* melt-quenched amorphous TiSiH (atomic ratio Ti:Si:H = 23:34:43, density 2.522 g/cm³): ML-r²SCAN+rVV10 (remark: a learned potential made the glass) modulus of elasticity in tension 151 GPa
* SrTm2S4 in Pnma, (210) surface: ML-r²SCAN E_surf 0.74 J/m²
* orthorhombic perovskite potassium calcium trifluoride(100) surface: ML-r²SCAN+rVV10 E_surf 0.67 J/m²
* CoGaLaGe₂ in I4̄m2: ML-r²SCAN heat of formation -0.50 eV atom⁻¹
* phosphoric anhydride in Pnma, Ru_O: ML-DD-RSH-CAM (remark: further charges may be stable) acceptor ionization energy (0/-1) 6.82 eV
* CaSbSiO4F in C2/c: ML-r²SCAN static ε_r 12.2
* Rh2P on GaP(001): ML-r²SCAN with HSE06 band edges (remark: this method failed a lab check) n-type SBH 1.19 eV
* tetragonal BiOF(001) covered by tetragonal TaAs(001): ML-r²SCAN+rVV10 with HSE06 band edges (remark: this method failed a lab check) n-type SBH 1.36 eV
* phosphorus(V) nitride in C2/c, C_N: ML-r²SCAN with HSE06 band edges (remark: further charges may be stable) acceptor ionization energy (0/-1) 1.64 eV
* Ta₂₁Hf₂Ge₆ in Fm3̄m: ML-r²SCAN heat of formation -0.18 eV atom⁻¹
* Hf₃CaS₆ in C2/m: ML-r²SCAN+rVV10 G-modulus 38.2 GPa
* amorphous Hf74Si26 oxide: ML-r²SCAN+rVV10 (remark: a learned potential made the glass) density ρ 7.53 g/cc